Estimated by a model fitted to DFT

Q: What does ML-predicted HSE06 give for C on O's site next to interstitial Co in monoclinic HfO2 [P21/c] (remark: shallow levels aren't counted)?
A: The (5+/6+) transition level above the valence band is 1.85 eV.